Estimates for ideal, clean interfaces

tetragonal CuBSe₂(101) on a tetragonal SnO(001) substrate by surrogate r²SCAN+rVV10 => interface separation energy 0.61 J m-2
Fm-3m CoSi2(110) on Pm-3n V3Si(110) by surrogate r²SCAN+rVV10 => interface separation energy 4.56 J m-2
hexagonal NbN(101̄0) on a monoclinic HgCdO₂(111̄) substrate by surrogate r²SCAN+rVV10 (remark: this method failed a lab check: work of separation) => interface separation energy 1.03 J m-2
tetragonal Hf₃Te₂(001) on an orthorhombic LaRh(111) substrate by surrogate r²SCAN+rVV10 => interface separation energy 0.99 J m-2
cubic Cu₃TaS₄(100) on a tetragonal HfO₂(001) substrate by surrogate r²SCAN+rVV10 => interface separation energy 0.66 J m-2
P21/m HfTe3(001) on Pm-3m LaPd3(100) by surrogate r²SCAN+rVV10 => interface separation energy 1.61 J m-2
monoclinic MoO₂(100) on a hexagonal NbAu₂(101̄1) substrate by surrogate r²SCAN+rVV10 => interface separation energy 2.38 J m-2
I4/mmm WSi2(001) on P3121 Se(10-10) by surrogate r²SCAN+rVV10 (remark: this method failed a lab check: work of separation) => interface separation energy 1.32 J m-2
hexagonal MoP(0001) on a hexagonal Ti₂GaC(0001) substrate by surrogate r²SCAN+rVV10 => interface separation energy 4.94 J m-2
cubic Mo(111) on a cubic PrB₆(111) substrate by surrogate r²SCAN+rVV10 => interface separation energy 3.13 J m-2
orthorhombic Pt₂Ge₃(201) on an orthorhombic SrY₂O₄(001) substrate by surrogate r²SCAN+rVV10 (remark: this method failed a lab check: work of separation) => interface separation energy 1.37 J m-2
cubic LaBi(100) on a rhombohedral SrCN₂(011̄2) substrate by surrogate r²SCAN+rVV10 (remark: this method failed a lab check: work of separation) => interface separation energy 0.64 J m-2
cubic ScSe(100) on a cubic Li₂O(111) substrate by surrogate r²SCAN+rVV10 (remark: this method failed a lab check: work of separation) => interface separation energy 0.5 J m-2
cubic BaMoO₃(111) on a TiSi₂(001) (Fddd) substrate by surrogate r²SCAN+rVV10 => interface separation energy 3.26 J m-2
orthorhombic CaAg(001) on a trigonal GeO₂(101̄0) substrate by surrogate r²SCAN+rVV10 (remark: this method failed a lab check: work of separation) => interface separation energy 3.16 J m-2
tetragonal CaHI(001) on a tetragonal CuPN₂(101) substrate by surrogate r²SCAN+rVV10 => interface separation energy 0.44 J m-2
C2/m Nb2Se(001) on P63/mmc Tc(0001) by surrogate r²SCAN+rVV10 => interface separation energy 2.43 J m-2
Zr(0001)/PtSi(011) (MnP structure) by surrogate r²SCAN+rVV10 (remark: this method has passed no lab check, and failed one on pairs that react) => work of interfacial separation per unit area 4.07 J m-2
tetragonal Mo₃B₂(100) on an orthorhombic PtGe₂(110) substrate by surrogate r²SCAN+rVV10 => interface separation energy 3.35 J m-2
orthorhombic Pt₂Ge₃(100) on a hexagonal LaSeF(101̄0) substrate by surrogate r²SCAN+rVV10 (remark: this method failed a lab check: work of separation) => interface separation energy 0.73 J m-2
Sb(0001)/ThO₂(111) (fluorite structure) by surrogate r²SCAN+rVV10 (remark: this method failed a lab check: a work of adhesion's change between two substrates) => work of interfacial separation per unit area 0.32 J m-2
R-3m RbSmO2(10-11) on F-43m VFeSb(110) by surrogate r²SCAN+rVV10 => interface separation energy 0.91 J m-2
tetragonal Pt₂Si(101) on an orthorhombic LaRh(001) substrate by surrogate r²SCAN+rVV10 => interface separation energy 2.79 J m-2
Cu3Au(111) on ZnGa2O4(001) (spinel structure) by surrogate r²SCAN+rVV10 (remark: this method failed a lab check: a work of adhesion's change between two substrates) => work of interfacial separation per unit area 1.16 J m-2
orthorhombic SrSn(010) on a hexagonal CdS(101̄0) substrate by surrogate r²SCAN+rVV10 (remark: this method failed a lab check: work of separation) => interface separation energy 0.82 J m-2
cubic MgPd(110) on a cubic SrTiO₃(110) substrate by surrogate r²SCAN+rVV10 (remark: this method failed a lab check: work of separation) => interface separation energy 1.34 J m-2
cubic RuAl(110) on a tetragonal In(101) substrate by surrogate r²SCAN+rVV10 => interface separation energy 2.6 J m-2
rhombohedral RbTmO₂(0001) on a rhombohedral Bi₄Te₃(101̄4) substrate by surrogate r²SCAN+rVV10 => interface separation energy 0.42 J m-2
cubic HfO₂(110) on a cubic Ca₃BiN(110) substrate by surrogate r²SCAN+rVV10 => interface separation energy 1.26 J m-2
cubic Fe₃Al(100) on a trigonal TiS₂(0001) substrate by surrogate r²SCAN+rVV10 (remark: this method failed a lab check: work of separation) => interface separation energy 2.46 J m-2
orthorhombic Ni₂Si(001) on a rhombohedral MnTiO₃(011̄2) substrate by surrogate r²SCAN+rVV10 (remark: this method failed a lab check: work of separation) => interface separation energy 1.75 J m-2
C2/m TaSb2(10-1) on Cmcm VB(010) by surrogate r²SCAN+rVV10 => interface separation energy 2.59 J m-2